Neural-network predictions for possibly hypothetical materials (not simulated directly).

We ran ML-DFT-r2SCAN on a neutral oxygen-site vacancy in La<sub>6</sub>MgZn<sub>3</sub>As<sub>2</sub>Pd<sub>4</sub>O<sub>24</sub> (C2/c, no. 15) (at the O-rich extreme) and found that its formation energy E<sub>f</sub> is 1.9 eV.

We ran ML-DFT-r2SCAN on a neutral nitrogen-site vacancy in CuV<sub>3</sub>N<sub>2</sub> (P-31m, no. 162) (at the N-rich extreme) and found that its formation energy E<sub>f</sub> is 2.6 eV.

We ran ML-r2SCAN+rVV10 on a neutral tantalum-site vacancy in LiTa<sub>4</sub>Se<sub>8</sub> (C2/m, no. 12) (at the Ta-rich extreme) and found that its formation energy E<sub>f</sub> is 3.3 eV.

We ran ML-DFT-r2SCAN on a neutral mercury-site vacancy in Mg<sub>18</sub>Hg<sub>17</sub>SnS<sub>36</sub> (C2, no. 5) (at the Hg-rich extreme) and found that its formation energy E<sub>f</sub> is 0.2 eV.

When a neutral selenium-site vacancy in Y<sub>6</sub>Cu<sub>6</sub>SiSe<sub>8</sub> (C2/m, no. 12) (at the Se-rich extreme) is calculated with ML-DFT-r2SCAN, the formation energy E<sub>f</sub> is 3.8 eV.

We ran ML-DFT-r2SCAN on a neutral oxygen-site vacancy in C<sub>7</sub>H<sub>5</sub>NdO<sub>7</sub>S (P-1, no. 2) (at the O-rich extreme) and found that its formation energy E<sub>f</sub> is 3.0 eV.

When a neutral sulfur-site vacancy in PdPtS<sub>2</sub> (P4<sub>2</sub>/m, no. 84) (at the S-rich extreme) is calculated with ML-DFT-r2SCAN, the formation energy E<sub>f</sub> is 3.5 eV.

When a neutral zirconium-site vacancy in ZrNi<sub>2</sub>Zn<sub>2</sub> (I4/mmm, no. 139) (at the Zr-rich extreme) is calculated with ML-DFT-r2SCAN, the formation energy E<sub>f</sub> is 3.5 eV.

We ran ML-r2SCAN+rVV10 on a neutral Bi vacancy in ZnAg2BiS4 (Cc) (Bi-rich) and found that its formation energy E<sub>f</sub> is 2.6 eV.

We ran ML-DFT-r2SCAN on a neutral oxygen-site vacancy in La<sub>3</sub>AlO<sub>5</sub> (P4/mmm, no. 123) (at the O-rich extreme) and found that its formation energy E<sub>f</sub> is 6.4 eV.

We ran ML-DFT-r2SCAN on a neutral germanium-site vacancy in Y<sub>2</sub>Cu<sub>2</sub>SnGe (P3m1, no. 156) (at the Ge-rich extreme) and found that its formation energy E<sub>f</sub> is 3.3 eV.

When a neutral oxygen-site vacancy in titanium(IV) oxide (Pa-3, no. 205) (at the O-rich extreme) is calculated with ML-DFT-r2SCAN, the formation energy E<sub>f</sub> is 4.7 eV.

We ran ML-DFT-r2SCAN on a neutral platinum-site vacancy in Cs<sub>2</sub>PtC<sub>2</sub> (P-3m1, no. 164) (at the Pt-rich extreme) and found that its formation energy E<sub>f</sub> is 2.9 eV.

When a neutral tantalum-site vacancy in Ta<sub>9</sub>Co<sub>4</sub>Zn<sub>2</sub>Ge (P4/mmm, no. 123) (at the Ta-rich extreme) is calculated with ML-DFT-r2SCAN, the formation energy E<sub>f</sub> is 1.6 eV.

When a neutral manganese-site vacancy in TaTi<sub>12</sub>Mn<sub>7</sub>Pt<sub>16</sub> (I-4m2, no. 119) (at the Mn-rich extreme) is calculated with ML-DFT-r2SCAN, the formation energy E<sub>f</sub> is 1.2 eV.

We ran ML-r2SCAN+rVV10 on a neutral Se vacancy in Mo15Se19 (P63/m) (Se-rich) and found that its formation energy E<sub>f</sub> is 2.4 eV.